formula	space group	case	theory	remark	result
rhombohedral rhodium trifluoride (101̄4)/cubic HfPdSn (110)	-	-	ML-r2SCAN+rVV10 with HSE06 band edges	-	valence-band edge of RhF₃ above that of HfPdSn -1.51 eV
a-Nb₀.₆₂Si₀.₃₈Ox	-	-	ML-DFT (r2SCAN)	a learned potential made the glass	εs 12.0
a-Si₀.₅₈B₀.₂₄Al₀.₁₈Ox	-	-	ML-DFT (r2SCAN)	a learned potential made the glass	εs 4.11
amorphous tungsten yttrium aluminum oxynitride (W₀.₄₂Y₀.₃₆Al₀.₂₂O₀.₈₅₂N₀.₈₅₂)	-	-	ML-r2SCAN+rVV10	a learned potential made the glass	mass per unit volume 6.45 g cm⁻³
a-Ga–Sb–Te (16 at.% Ga, 28 at.% Sb and 56 at.% Te)	-	-	ML-r2SCAN+rVV10	a learned potential made the glass	mass per unit volume 5.64 g cm⁻³
body-centered tetragonal indium (110) grown on cubic boron arsenide (111)B	-	-	ML-r2SCAN+rVV10	this method failed a lab check	work of separation W_sep 1.46 J/m²
Ta2Be2ZnNi9W	P4/mmm	-	ML-DFT (r2SCAN)	-	shear modulus G 94 GPa
a-Si₀.₆₃Al₀.₂₄B₀.₁₃Ox	-	-	ML-r2SCAN+rVV10	a learned potential made the glass	per-atom formation energy -2.94 eV per atom
Cd0.375Mg0.625S0.9375Te0.0625/In0.375Ga0.625P on GaAs(110)	-	-	ML-HSE06 + SOC	this method failed a lab check	conduction-band edge of In₀.₃₇₅Ga₀.₆₂₅P above that of Cd₀.₃₇₅Mg₀.₆₂₅S₀.₉₃₇₅Te₀.₀₆₂₅ 0.13 eV
Y5RhTe4	I4/mmm	(001) surface	ML-r2SCAN+rVV10	-	E_vac − EF 3.45 eV
Sr(001) on Sc2Si2O7(110) (thortveitite structure)	-	-	ML-r2SCAN+rVV10 with HSE06 band edges	-	Schottky barrier to the conduction band 0.90 eV
GaY₂Au	No. 8	-	ML-hybrid DFT (HSE06)	-	predicted band gap Eg 0.00 eV
Ni₃Ge/H-terminated diamond (001)	-	-	ML-r2SCAN with HSE06 band edges	this method failed a lab check	Schottky barrier to the conduction band 4.91 eV
LaWO₄Cl	No. 44	at 300 K	ML-DFT (r2SCAN)	-	phonon thermal conductivity of the isotopically pure crystal 1.71 W m⁻¹ K⁻¹
Cd3P2O8	P21/c	neutral Cd vacancy, Cd-rich	ML-DFT (r2SCAN)	-	formation energy E_f 5.90 eV
WNb₂Si₂(201) surface	No. 127	-	ML-DFT (r2SCAN)	-	E_vac − EF 4.54 eV
a-Zn₀.₅Ga₀.₄₆Sn₀.₀₄Ox	-	-	ML-r2SCAN+rVV10	a learned potential made the glass	per-atom formation energy -1.79 eV per atom
silicon carbide (110) [F4̄3m]/monoclinic aluminum niobate (110), fit 2	-	-	ML-r2SCAN+rVV10 with HSE06 band edges	-	valence-band edge of SiC above that of AlNbO₄ 2.53 eV
amorphous Y62Se32Sr6 oxynitride with 23% N	-	-	ML-hybrid DFT (HSE06)	a learned potential made the glass	predicted E_gap (incl. tail states) 3.64 eV
Sr₂VO₃(PO₄)	No. 8	-	ML-hybrid DFT (HSE06)	-	predicted band gap Eg 5.12 eV
Al0.0625Ga0.9375Sb/InAs0.3125P0.6875 on InP(001)	-	-	ML-HSE06 + SOC	this method failed a lab check	valence-band edge of Al₀.₀₆₂₅Ga₀.₉₃₇₅Sb above that of InAs₀.₃₁₂₅P₀.₆₈₇₅ 1.05 eV
LiMnTiO4	P4322	-	ML-HSE06, on the structure from r2SCAN	-	high-frequency dielectric constant ε∞ 4.54
PbFCl-type calcium hydride bromide (001) with a cementite-type Cr₃C (001) overlayer	-	-	ML-r2SCAN+rVV10 with HSE06 band edges	this method failed a lab check	Schottky barrier to the conduction band 1.04 eV
a-Ge–Sb–Te (22 at.% Ge, 16 at.% Sb and 62 at.% Te)	-	-	ML-r2SCAN+rVV10	a learned potential made the glass	per-atom formation energy 0.04 eV per atom